{"formula": "NiPdAs2", "sg": "Pmma", "case": "(110) facet", "xc": "ML-RPBE", "ΔE_CO* (RPBE) [eV]": -0.67}
{"formula": "Y13Ni4Mo3Au2S3", "sg": "P1", "case": "(10-2) facet", "xc": "ML-r²SCAN", "E_ads(N) from r2SCAN [eV]": -2.37}